Within ML-DFT (r2SCAN), Zr4GaC2S in P-6m2, hexagonal is found to have a unscreened plasma energy of free electrons of 3.16 eV.
MgZn3Fe3Au9 in P-3m1, trigonal was studied in ML-DFT (r2SCAN), where its unscreened plasma energy of free electrons equals 5.23 eV.